At the ML-DFT-HSE06 level, the (001) face of scandium zinc indium sulfide (Sc2ZnIn4S7) in Cmc2_1 (from the bulk band edges) shows an ionisation energy of 5.1 eV.

At the ML-DFT-HSE06 level, the (001) surface of BiAlO3 in P4mm (from the bulk band edges) shows an ionisation energy of 5.2 eV.

According to ML-DFT-HSE06, ZnGe3O7(01-12) surface in R-3 (from the bulk band edges) has an ionisation energy of 9.0 eV.

According to ML-DFT-r2SCAN, the (100) face of magnesium niobium oxide (Mg2Nb2O7) in P-1 (from the bulk band edges) has an ionisation energy of 7.8 eV.

At the ML-DFT-r2SCAN level, Cd2K8PoF16(001) surface in C2 (from the bulk band edges) shows an ionisation energy of 5.7 eV.

At the ML-DFT-HSE06 level, the (110) face of iron hafnium fluoride (FeHf2F11) in Ibam (from the bulk band edges) shows an ionisation energy of 11.7 eV.

According to ML-DFT-r2SCAN, CsB12N15(100) surface in P1 (from the bulk band edges) has an ionisation energy of 4.8 eV.

According to ML-DFT-HSE06, Na3CdH3C4N8(010) surface in Cc (from the bulk band edges) has an ionisation energy of 6.2 eV.

At the ML-r²SCAN+rVV10 level, the (01-1) surface of Na5BeSn2As5 in P1 (from the bulk band edges) shows an ionisation energy of 3.8 eV.

At the ML-DFT-HSE06 level, the (110) face of lithium manganese nitride (Li5MnN4) in Pmmn (from the bulk band edges) shows an ionisation energy of 4.0 eV.

At the ML-DFT-HSE06 level, the (12-32) face of calcium nickel oxide (CaNi4O8) in R-3m (from the bulk band edges) shows an ionisation energy of 6.8 eV.

According to ML-DFT-HSE06, the (100) surface of BaHfWO6 in Pnnm (from the bulk band edges) has an ionisation energy of 6.7 eV.

According to ML-DFT-r2SCAN, the (021) surface of RbAgS3 in C2/c (from the bulk band edges) has an ionisation energy of 4.3 eV.

According to ML-DFT-r2SCAN, MgYO4B(110) surface in Pnma (from the bulk band edges) has an ionisation energy of 6.4 eV.

According to ML-DFT-HSE06, MgSi2O5(001) surface in Cmcm (from the bulk band edges) has an ionisation energy of 7.9 eV.

At the ML-DFT-HSE06 level, the (100) face of rubidium thallium mercury chloride (RbTl2HgCl5) in P4/mbm (from the bulk band edges) shows an ionisation energy of 6.5 eV.

At the ML-DFT-HSE06 level, the (001) face of magnesium cadmium telluride (Mg2Cd3Te5) in I-4m2 (from the bulk band edges) shows an ionisation energy of 5.8 eV.

At the ML-DFT-r2SCAN level, Bi2AcO4Br(001) surface in P4/mmm (from the bulk band edges) shows an ionisation energy of 6.8 eV.

According to ML-DFT-r2SCAN, the (001) surface of SrSc2SiO6 in P4/nmm (from the bulk band edges) has an ionisation energy of 4.2 eV.

At the ML-DFT-HSE06 level, PtSr8Si2Se14(001) surface in C2 (from the bulk band edges) shows an ionisation energy of 5.0 eV.

At the ML-DFT-HSE06 level, the (010) surface of FeAgAsF8 in Pnnm (from the bulk band edges) shows an ionisation energy of 7.2 eV.

At the ML-DFT-HSE06 level, the (10-1) face of zinc aluminum selenide (Zn2Al2Se5) in C2 (from the bulk band edges) shows an ionisation energy of 6.7 eV.

At the ML-DFT-r2SCAN level, the (101) surface of CdGa2GeN4 in I-42m (from the bulk band edges) shows an ionisation energy of 5.3 eV.

According to ML-DFT-HSE06, the (11-1) face of magnesium tantalum oxide (Mg3Ta2O8) in C2/c (from the bulk band edges) has an ionisation energy of 8.3 eV.

At the ML-r²SCAN+U level, SrGeV2O8(001) surface in C2/c (from the bulk band edges) shows an ionisation energy of 5.9 eV.

At the ML-r²SCAN+rVV10 level, the (100) face of barium arsenide (Ba5As4) in Cmce (from the bulk band edges) shows an ionisation energy of 4.4 eV.

According to ML-DFT-HSE06, tribarium tungstate(10-1) surface in P2_1/c (from the bulk band edges) has an ionisation energy of 5.9 eV.

According to ML-DFT-r2SCAN, the (02-21) face of zinc beryllium nitride (ZnBe5N4) in R3m (from the bulk band edges) has an ionisation energy of 4.5 eV.

At the ML-r²SCAN+rVV10 level, Ti2SeO7(110) surface in Pmn2_1 (from the bulk band edges) shows an ionisation energy of 8.7 eV.

At the ML-DFT-r2SCAN level, the (100) surface of Sr2AgInP2H2 in Pmna (from the bulk band edges) shows an ionisation energy of 3.9 eV.

According to ML-DFT-HSE06, Ti2CoBiSr2O9(0001) surface in P3c1 (from the bulk band edges) has an ionisation energy of 5.7 eV.

At the ML-DFT-r2SCAN level, the (11-20) surface of Sr3In(GdO3)3 in R-3 (from the bulk band edges) shows an ionisation energy of 4.0 eV.